Values estimated by a neural network for materials that may not exist.

We ran ML-DFT-r2SCAN on ScHfTi2Te4 (space group P2/m) and found that its estimated SOC-corrected band gap is 0.00 eV.
We ran ML-r2SCAN+rVV10 on amorphous C29N20Si51 at 3.070 g/cm³ (remark: a learned potential made the glass; the potential biases the coordination) and found that its mean number of nearest neighbours is 3.8.
When the Nb6C5(110)/Ge2Sb2Te5(0001) interface is calculated with ML-r2SCAN+rVV10, the interface dipole is -0.87 eV.
We ran ML-DFT-r2SCAN on NNi2Si (space group Pbcm) and found that its cell volume per atom is 10.23 Å^3/atom.
We ran ML-DFT-r2SCAN on AlSi2Tb2 (space group Pbam) and found that its hyperbolic spectral bandwidth Δ(ħω) is 0.000 eV.
We ran ML-r2SCAN+rVV10 on amorphous SiC:H (49 at.% Si, 21 at.% C and 30 at.% H, density 2.361 g/cm³) (remark: a learned potential made the glass; the potential biases the coordination) and found that its mean number of nearest neighbours is 4.0.
We ran ML-DFT-r2SCAN on Ba3Ca6NaO17Ru2Zn2 (space group Cmcm) and found that its elastic constant C44 is 51.6 GPa.
When PaRb2SnTe4 (space group P1) (at 300 K) is calculated with ML-r2SCAN+rVV10, the lattice contribution to the thermal conductivity with 100 nm grains is 0.54 W/m·K.
We ran ML-DFT-r2SCAN on In2O8Si2Sr (space group P-3c1) (at 300 K) and found that its lattice component of thermal diffusivity is 1.74 mm²/s.
We ran ML-r2SCAN+rVV10 on Ce6K3PS20Sr6Te3 (space group Cm) and found that its elastic anisotropy index Aᵁ is 0.85.
We ran ML-r2SCAN shifted to the HSE06 gap + spin-orbit coupling on CsF6KTc (space group P-31c) and found that its estimated optical absorption onset relative to E_g is 1.336 eV.
When LuZn13 (space group Fm-3c) is calculated with ML-DFT-r2SCAN, the cell volume per atom is 15.2 Å^3/atom.
When Ag2Se (space group P4/nmm) is calculated with ML-DFT-r2SCAN, the effective mass of holes in the a–b plane is 0.44 m₀.
We ran ML-DFT-r2SCAN on Cu2La5PRh6Ru (space group Pmm2) and found that its lowest plasma frequency ω_p is 1.80 eV.
We ran ML-DFT-r2SCAN on SiZn8 (space group I4/mmm) and found that its ε″(633 nm) is 12.0.
We ran ML-r2SCAN+U on Co2HgO4 (space group Fd-3m) and found that its estimated volume deformation potential of the minimum direct band gap is -2.71 eV.
We ran ML-DFT-r2SCAN on BaRu2Sn3 (space group Cmcm) and found that its ħω of the lowest plasmon is 12.9 eV.
When F7Tl3Zn (space group C2/m) is calculated with ML-DFT-r2SCAN, the elastic constant C66 is 15.8 GPa.
When the SrHfO3(001) (orthorhombic perovskite structure)/Al(111) interface is calculated with ML-r2SCAN+rVV10, the equilibrium interfacial distance d_0 is 1.85 Å.
We ran ML-DFT-r2SCAN on Au9BiGa3Si7 (space group P222_1) and found that its Young's modulus is 87 GPa.
When GdCrO4 (space group I41/amd) is calculated with ML-r2SCAN+U, the constant-volume specific heat capacity at 298 K is 0.419 kJ/(kg K).
When IrSbSe (space group P213) is calculated with ML-DFT-r2SCAN, the vibrational zero-point energy is 32.0 meV per atom.
When a Sc_{Be} center in As3Be2Ge2P (space group C2) (in the growth that favours it most) is calculated with ML-r2SCAN with HSE06 band edges (remark: further charges may be stable), the E_f(q = 0, E_F = E_VBM) is 2.85 eV.
We ran ML-DFT-r2SCAN on Au2Ce3Zn7 (space group R-3m) and found that its density of states at the Fermi energy is 0.72 per eV per atom.